Predictions of a model fitted to DFT for real and hypothetical materials.

Q: What does ML-r²SCAN+rVV10 shifted to the HSE06 gap give for Bi2OSe2 (P-1)?
A: The birefringence at 589 nm is 0.68.

Q: What does ML-r²SCAN+rVV10 shifted to the HSE06 gap give for SnBiNaS3 (P21/m)?
A: The birefringence at 589 nm is 0.70.

Task: estimate the ML-r²SCAN shifted to the HSE06 gap result for RuGaF6 (R-3).
Answer: birefringence at 589 nm 0.0206

Task: estimate the ML-r²SCAN+rVV10 shifted to the HSE06 gap result for C12H14N2O10U (P-1).
Answer: birefringence at 589 nm 0.246

Task: estimate the ML-r²SCAN+U shifted to the HSE06 gap result for In2Ba3GeO8 (Ama2).
Answer: birefringence at 589 nm 0.033

Q: What does ML-r²SCAN+rVV10 shifted to the HSE06 gap give for Hf6H14SrN2O6 (P21)?
A: The birefringence at 589 nm is 0.184.

Task: estimate the ML-r²SCAN+U shifted to the HSE06 gap result for CaMnC2O6 (P4/mmm).
Answer: birefringence at 589 nm 0.183

Task: estimate the ML-r²SCAN+U shifted to the HSE06 gap result for NiCu2SiO5 (C2/c).
Answer: birefringence at 589 nm 0.148

Q: What does ML-r²SCAN+rVV10 shifted to the HSE06 gap give for Sr2Ca2Bi2S (I4/mmm)?
A: The birefringence at 589 nm is 0.32.

Q: What does ML-r²SCAN+rVV10 shifted to the HSE06 gap give for ThCu2Tl2Te4 (C2/m)?
A: The birefringence at 589 nm is 0.42.

Task: estimate the ML-r²SCAN+rVV10 shifted to the HSE06 gap result for ThIBrCl (Imm2).
Answer: birefringence at 589 nm 1.04

Q: What does ML-r²SCAN shifted to the HSE06 gap give for Cs2B4O7 (Pbca)?
A: The birefringence at 589 nm is 0.032.